Neural-network predictions (not calculations):

Formula  Symmetry  Method  Absorption cross section per unit volume of a small sphere in water from 400 to 700 nm [μm²/μm³]
YPd15In4  P4/mmm  ML-r2SCAN meta-GGA  15.6